formula & space group & theory & real part of the dielectric function at 633 nm \\
\hline
PdZn5Sc2 & P4/mmm & ML-r²SCAN & -7.9 \\
AuIn$_3$Sn$_2$Se$_8$ & R3m & ML-r²SCAN & 9.8 \\
LaY$_2$Rh & Fmm2 & ML-r²SCAN & -2.6 \\
Mn$_7$GeC$_2$ & Ama2 & ML-r²SCAN & 3.8 \\
Y20InSn16Pt3 & P4/mmm & ML-r²SCAN & 1.5 \\
BaAs$_5$ & P2$_1$/m & ML-r²SCAN & 12.3 \\
LaNbZn6 & P4/mmm & ML-r²SCAN & -1.7 \\
Ba3Sc9Ga4Rh8 & R-3c & ML-r²SCAN & 1.6 \\
Hf$_2$C & P$\bar{3}$m1 & ML-r²SCAN & 1.1 \\
Tc$_3$Bi$_4$ & C2/m & ML-r²SCAN & 10.0 \\
YFe$_2$Ni$_6$Ge$_3$ & P4/mmm & ML-r²SCAN & -4.7 \\
Zr2Ni2Sb & Immm & ML-r²SCAN & 2.7 \\
C$_2$SrCu$_4$Sn$_3$ & P$\bar{4}$m2 & ML-r²SCAN & 0.5 \\
Gd$_3$Pt$_7$Sb$_4$ & C2/m & ML-r²SCAN & 5.8 \\
Sc2C & P-3m1 & ML-r2SCAN+rVV10 & 4.3 \\
CaMgRh & Imma & ML-r²SCAN & -4.7 \\
HfTi$_3$Mn$_2$Mo$_2$ & Cm & ML-r²SCAN & 0.3 \\
La$_2$Au$_6$Ga & P$\bar{3}$m1 & ML-r²SCAN & -9.6 \\
MnPdSb & F$\bar{4}$3m & ML-r²SCAN & 5.2 \\
Sc$_2$RhPt & P4/mmm & ML-r²SCAN & -6.1 \\
CaMgAl & P$\bar{6}$2m & ML-r²SCAN & -12.9 \\
La$_3$RhO$_7$ & Cmcm & ML-r²SCAN & 5.3 \\
Ni2GeTi & P21/m & ML-r²SCAN & 6.6 \\
Y$_4$Sn$_9$Ge$_3$Sb$_8$ & P6/mmm & ML-r²SCAN & -11.8 \\
HfCuZnSn & Pmmm & ML-r²SCAN & 7.1 \\
Ni$_2$MgIr$_2$ & Pbca & ML-r²SCAN & -10.3 \\
Y$_2$Ag$_4$Sn$_3$Ga & P$\bar{4}$m2 & ML-r²SCAN & -1.4 \\
Y$_2$In$_5$CuGePt$_2$ & Amm2 & ML-r²SCAN & -3.7 \\
ZrNb5Cr6 & Immm & ML-r²SCAN & 9.3 \\
CaMgIn$_3$ & I$\bar{4}$m2 & ML-r²SCAN & -0.9 \\
La$_2$ZrGa$_3$Rh$_2$ & Cmcm & ML-r²SCAN & -1.2 \\
Ca$_5$Ta$_3$BiMo$_3$Au$_{10}$ & P2$_1$/m & ML-r²SCAN & 0.2 \\